Provenance: each value below was estimated by a machine-learned model emulating the named method, and none was calculated or measured. Some random noise has been added.

Using ML-estimated HSE06, we find that the defect-pair binding energy (all species neutral, positive for attraction) for substitutional Ti on the Ga site immediately neighbouring Mg occupying one Ga site in GaAs is 1.8 eV.
For a system consisting of the first-neighbour pair formed by the Sc_i defect and Bi substituting for Si in SiGe, ordered as zinc blende (the real alloy is random), the ML-estimated HSE06 pair binding energy (neutral charge states, negative if unbound) is about 0.90 eV.
For the capture energy (drop in energy on adding one neutral interstitial to the neutral cluster) of interstitial Li attached to a vacant site bordered by two Mg in substitutional positions in Ge (Fd-3m), ML-estimated HSE06 yields 1.02 eV.
Checked the ML-estimated HSE06 pair binding energy for B substituting for Ge immediately neighbouring one Fe atom in place of a host Ge atom in SiGe (F-43m) (remark: all defects neutral) and got 0.1 eV.
For the Mo_i defect at the plane of contact between Ti and Ge(001) (remark: an idealized interface), the segregation energy (energy change on moving the dopant from inside the semiconductor to its most stable interface site) expected from ML-estimated r2SCAN is -3.2 eV.
In the case of a substitutional Be atom and O at a site normally held by Ge on neighbouring sites in Ge (Fd-3m) (remark: all defects neutral), the defect-defect binding energy from ML-estimated HSE06 is 1.46 eV.
[ML-estimated r2SCAN] The segregation energy (negative when the best interface site is more stable than a site inside the semiconductor) for interstitial W at the interface between NbSn2 and SiGe(110) (remark: an idealized interface) is -2.4 eV.
For a system consisting of ZnS (F-43m) with the Ba_Zn substitutional defect sitting right next to one O atom in place of a host S atom, the ML-estimated HSE06 neutral-pair binding energy (positive when the pair is more stable than its separate neutral parts) is 1.4 eV.
The ML-estimated r2SCAN value of the segregation energy per dopant atom for an extra Sc atom between lattice sites at the SiGe(001) face beneath a layer of Hf5Ga3 (relaxed from COD 1523286) (remark: an idealized interface) is -2.5 eV.
According to ML-estimated HSE06, the pair binding strength (energy by which the neutral pair lies below its separate neutral constituents) for a complex of one Cr atom in place of a host Zr atom and substitutional H on the O site at nearest-neighbour separation in Hf0.5Zr0.5O2 in hafnia's polar orthorhombic form, with Hf and Zr in alternate (001) planes equals 0.83 eV.
The ML-estimated HSE06 binding energy (drop in energy from two distant neutral defects to one neutral pair) for a complex of an extra B atom between lattice sites and an extra Fe atom between lattice sites at nearest-neighbour separation in zinc-blende ZnS is 3.04 eV.
Applied to Mg(0001) on β-YF3-type YF3(010) with C at a dose of 6.3e14 cm^-2 between them (remark: not checked against measurements), ML-estimated r2SCAN gives the film-substrate work of separation (including relaxation, with the impurity remaining on the surface where it is more stable) as 0.54 J/m2.
